Properties predicted by machine learning for known or invented materials (not simulated directly)

We ran ML-r2SCAN and r2SCAN+rVV10 on Nb₂Fe₂SnTe [#115] and found that its static k value is 39.7. We ran ML-r2SCAN meta-GGA on MgZnAl₄O₈ [#216] and found that its static k value is 8.4. We ran ML-HSE06 + SOC on an InAs/Hg₀.₂₅Mg₀.₇₅S heterostructure on a (001) InSb substrate (remark: this method failed a lab check) and found that its conduction band offset of Hg₀.₂₅Mg₀.₇₅S with respect to InAs is 0.72 eV. We ran ML-r2SCAN meta-GGA on the (10-1) surface of aluminium niobate (AlNbO₄) [#13] and found that its E_ad of F using r²SCAN is 0.89 eV.